Estimates, from a fitted model

For each compound: ML-estimated linear thermal expansion coefficient [10⁻⁶/K]; ML-estimated room-temperature thermal conductivity [W/(m K)]; ML-estimated formation enthalpy [eV/at.]; ML-estimated Debye temperature [K]; ML-estimated modulus of rigidity [GPa]
Ce0.85Er0.15In3 is 17.3 20 -0.52 194 31.0
BaYb2S4 is 12.7 1.4 -2.29 253 31.0
Cs2PtTe2 is 27.6 0.8 -0.93 128 10.0